Surrogate-model predictions

Within ML-r2SCAN+rVV10, Zr-terminated orthorhombic perovskite-type SrZrO3(010) covered by Os(0001) (remark: this method failed a lab check: a work of adhesion's change between two substrates) is found to have a work of separation W_sep of 1.67 J m⁻².
the PtGe2(101) [Pnnm]/NiB(010) [Cmcm] interface was studied in ML-r2SCAN+rVV10, where its work of separation W_sep equals 2.18 J m⁻².
Within ML-r2SCAN+rVV10, the LaRh(010) [Cmcm]/MgAg(110) [Pm-3m] interface is found to have a work of separation W_sep of 1.46 J m⁻².
Within ML-r2SCAN+rVV10, the Pd4Se(100) [P-421c]/Hf2Te(100) [C2/m] interface is found to have a work of separation W_sep of 3.17 J m⁻².